Values estimated by a neural network for materials that may not exist (not first-principles results).

Calculations on ZrNi3 on SiGe(110) with ML-r²SCAN with HSE06 band edges (remark: this method failed a lab check) yield an Ec − EF at the interface of 0.58 eV.
With ML-r²SCAN with HSE06 band edges, we obtain for a Sn-site vacancy in Cd2SnSiP4 (I-4, No. 82) (remark: further charges may be stable) a charge-state transition level (+1/0) referenced to the VBM of 0.83 eV.